Estimates, from a fitted model

# ML-estimated E_g [eV]
Ga30CdSe46 = 2.3
Pd0.75Ti0.25O2 = 1.3
Sn1.98Pb0.02WO5 = 2.7
YNa3Ge2O7 = 4.9
Cu1.92O0.78B0.006N0.294 = 2.0
K0.5Fe0.5CN = 2.6
InYSe3 = 1.8
PdCs2Se2 = 1.6